Estimated by a model fitted to DFT

Calculations on a nearest-neighbor pair of a Li interstitial and Y in place of one Al atom in wurtzite AlN with ML-HSE06 yield a binding energy (positive if they attract) (Y_Al(0) + Li_i(+1) → Y_Al–Li_i(+1)) of 0.22 eV.

With surrogate HSE06, we obtain for Cl on Si's site next to K on Si's site in 4H-SiC a Fermi-level-dependent binding energy at the conduction band's bottom of 0.81 eV.

With ML-HSE06, we obtain for substitutional boron on the silicon sublattice next to a silicon vacancy in α-quartz SiO2 a binding energy (positive if they attract) (B_Si(-1) + v_Si(-1) → B_Si–v_Si(-2)) of 0.37 eV.

With surrogate HSE06, we obtain for the Cu_i-F_i complex in monoclinic HfO2 a neutral binding energy of 4.36 eV.